Machine-learning estimates, not calculations

ML-estimated r2SCAN+rVV10 run on Sc (0001) coating on Al-terminated Ti2AlN (0001) (remark: this method has passed no lab check, and failed one on pairs that react) finished: work of separation = 3.01 J/m^2
ML-estimated r2SCAN+rVV10 run on Tm (0001) [P63/mmc]/NbIr (100) [P4/mmm] interface finished: work of separation = 4.48 J/m^2
ML-estimated r2SCAN+rVV10 run on Cu2ZnSnS4 (001) [I-4]/BaSb2O6 (10-12) [P-31m] interface finished: work of separation = 1.12 J/m^2
ML-estimated r2SCAN+rVV10 run on Mo2N (101) [I41/amd]/Ho2O2Se (0001) [P-3m1] interface (remark: this method failed a lab check: work of separation) finished: work of separation = 2.24 J/m^2
ML-estimated r2SCAN+rVV10 run on Cr (100) [Im-3m]/RuB2 (110) [Pmmn] interface finished: work of separation = 3.89 J/m^2
ML-estimated r2SCAN+rVV10 run on TiSe2 (0001) [P-3m1]/BaAgSb (0001) [P63/mmc] interface (remark: this method failed a lab check: work of separation) finished: work of separation = 0.78 J/m^2
ML-estimated r2SCAN+rVV10 run on LuRh2 (110) [Fd-3m]/Mn3Ga (001) [I4/mmm] interface finished: work of separation = 3.86 J/m^2
ML-estimated r2SCAN+rVV10 run on Ni2In3 (10-10) [P-3m1]/NbBO4 (110) [I41/amd] interface (remark: this method failed a lab check: work of separation) finished: work of separation = 1.13 J/m^2
ML-estimated r2SCAN+rVV10 run on TaN (100) [Fm-3m]/BaTiO3 (100) [Amm2] interface (remark: this method failed a lab check: work of separation) finished: work of separation = 2.13 J/m^2
ML-estimated r2SCAN+rVV10 run on NiAl (110) coating on Mo2N (100) (remark: this method has passed no lab check, and failed one on pairs that react) finished: work of separation = 2.99 J/m^2
ML-estimated r2SCAN+rVV10 run on C2/m Gd3BiO3(100) on Fddd SrN6(011) finished: work of separation = 0.89 J/m^2
ML-estimated r2SCAN+rVV10 run on Rh (001) coating on ZnTiO3 (10−14) (remark: this method failed a lab check: a work of adhesion's change between two substrates) finished: work of separation = 1.57 J/m^2
ML-estimated r2SCAN+rVV10 run on TaBO4 (100) [I41/amd]/YNiSb (110) [F-43m] interface finished: work of separation = 1.32 J/m^2
ML-estimated r2SCAN+rVV10 run on TaN (100) [Fm-3m]/Zn3Mo2O9 (101) [P21/m] interface (remark: this method failed a lab check: work of separation) finished: work of separation = 1.48 J/m^2
ML-estimated r2SCAN+rVV10 run on Ba2Nb5O9 (001) [P4/mmm]/Cu2ZnGeS4 (110) [I-42m] interface (remark: this method failed a lab check: work of separation) finished: work of separation = 0.97 J/m^2
ML-estimated r2SCAN+rVV10 run on TiGe2 (010) [Fddd]/CdS (100) [F-43m] interface (remark: this method failed a lab check: work of separation) finished: work of separation = 1.38 J/m^2
ML-estimated r2SCAN+rVV10 run on FePt (001) [P4/mmm]/SrAgP (10-10) [P63/mmc] interface (remark: this method failed a lab check: work of separation) finished: work of separation = 2.3 J/m^2
ML-estimated r2SCAN+rVV10 run on NbN (100) [Fm-3m]/ScS (100) [Fm-3m] interface finished: work of separation = 0.95 J/m^2
ML-estimated r2SCAN+rVV10 run on Fm-3m InTe(100) on Pm-3m LiTl(111) finished: work of separation = 0.9 J/m^2
ML-estimated r2SCAN+rVV10 run on Pd2Si (10-10) [P-62m]/SrS (100) [Fm-3m] interface (remark: this method failed a lab check: work of separation) finished: work of separation = 0.96 J/m^2
ML-estimated r2SCAN+rVV10 run on PdAs2 (110) [Pa-3]/CuAl (11-2) [C2/m] interface finished: work of separation = 1.99 J/m^2
ML-estimated r2SCAN+rVV10 run on MnPd (001) [P4/mmm]/PtSi (011) [Pnma] interface finished: work of separation = 3.19 J/m^2
ML-estimated r2SCAN+rVV10 run on PtSi (101) [Pnma]/Cr3C (010) [Pnma] interface finished: work of separation = 4.83 J/m^2
ML-estimated r2SCAN+rVV10 run on MgAl2C2 (10-11) [P-3m1]/ZnSiO3 (110) [C2/c] interface finished: work of separation = 1.6 J/m^2
ML-estimated r2SCAN+rVV10 run on Pd (100) [Fm-3m]/CaF2 (111) [Fm-3m] interface (remark: this method failed a lab check: work of separation) finished: work of separation = 0.52 J/m^2
ML-estimated r2SCAN+rVV10 run on Pnnm CuSe2(001) on I4/mcm Cr5B3(112) finished: work of separation = 3.64 J/m^2
ML-estimated r2SCAN+rVV10 run on SrPd2 (111) [Fd-3m]/SnWO4 (010) [Pnna] interface (remark: this method failed a lab check: work of separation) finished: work of separation = 2.56 J/m^2
ML-estimated r2SCAN+rVV10 run on Pm-3m LuMg(111) on R-3m Bi2Te3(0001) (remark: this method failed a lab check: work of separation) finished: work of separation = 2.48 J/m^2
ML-estimated r2SCAN+rVV10 run on Fm-3m La(110) on I4/mmm TiAl3(001) finished: work of separation = 2.33 J/m^2
ML-estimated r2SCAN+rVV10 run on Pt2Si (100) [I4/mmm]/InS (100) [Pnnm] interface (remark: this method failed a lab check: work of separation) finished: work of separation = 1.08 J/m^2
ML-estimated r2SCAN+rVV10 run on MgH2 (101) [P42/mnm]/ZnSiO3 (100) [C2/c] interface finished: work of separation = 1.41 J/m^2
ML-estimated r2SCAN+rVV10 run on Im-3m Na(111) on P4/mmm TaRu(111) finished: work of separation = 1.76 J/m^2